# Predictions of a model fitted to DFT for known or invented materials (not simulated directly)

| formula | symmetry | case | functional | remark | result |
|---|---|---|---|---|---|
| Mg2Ti2In | No. 71 | - | ML-r²SCAN | - | predicted energy band gap 0.00 eV |
| SrHfO3/K0.5Ag0.5NbO3 on KNbO3(001) | - | - | an ML model of a dielectric-dependent hybrid + SOC | this method failed a lab check | conduction band step from SrHfO3 to K0.5Ag0.5NbO3 -2.90 eV |
| amorphous Si85Fe15 oxide | - | - | ML-r²SCAN+rVV10 | a learned potential made the glass | mass density 2.47 g/cm3 |
| SrSn0.5Ge0.5O3/Ca0.5Pb0.5Hf0.5Ti0.5O3 on SrHfO3(001) | - | - | an ML model of a dielectric-dependent hybrid + SOC | this method failed a lab check | conduction band step from SrSn0.5Ge0.5O3 to Ca0.5Pb0.5Hf0.5Ti0.5O3 1.46 eV |
| Sn0.67Lu0.33 metallic glass | - | - | ML-r²SCAN+rVV10 | a learned potential made the glass | mass density 8.05 g/cm3 |
| Rb3Na2VRu2O10 | P3 | O vacancy | ML-r²SCAN with HSE06 band edges | further charges may be stable | (+/0) charge transition level above the VBM 1.64 eV |
| Ga8Sn8Se9S3 | No. 26 | - | ML-HSE | - | predicted energy band gap 0.90 eV |
| Ca4AlN4 | No. 2 | - | ML-r²SCAN+rVV10 | - | Tr(κ_L)/3 of the isotopically pure material at 300 K (BTE, r2SCAN functional) 5.3 W m⁻¹ K⁻¹ |
| BaZnF4(110)/CdCl2(0001) heterojunction, coincidence cell 2 | - | - | ML-r²SCAN+rVV10 with HSE06 band edges | - | valence band step from CdCl2 to BaZnF4 0.44 eV |
| CaZn2As2(0001)/MoSe2(0001) heterojunction | - | - | ML-r²SCAN+rVV10 with HSE06 band edges | - | valence band step from MoSe2 to CaZn2As2 0.96 eV |
| AlAs/GaAs0.25P0.625Sb0.125, pseudomorphic on Ge(110) | - | - | ML-HSE06 + SOC | this method failed a lab check | conduction band step from AlAs to GaAs0.25P0.625Sb0.125 0.16 eV |
| TlP3O6F4 | No. 160 | vacancy on the F sublattice | ML-DD-RSH-CAM | further charges may be stable | (+/0) charge transition level above the VBM 4.35 eV |
| (010) dipotassium cyanurate surface | No. 63 | from the bulk band edges | ML-r²SCAN | - | VBM depth below vacuum 5.17 eV |
| CaMnO3(010)/Sb2Te3(0001) interface | - | - | ML-r²SCAN+rVV10 | this method failed a lab check | W_sep 0.53 J/m^2 |
| Cr6GaFeN4 | P6mm | neutral N vacancy, N-rich | ML-r²SCAN | - | E_form 1.56 eV |
| gallium(II) selenide | No. 160 | substitutional Cl impurity at the Se site | ML-r²SCAN+rVV10 with HSE06 band edges | further charges may be stable | (0/-) charge transition level above the VBM 1.21 eV |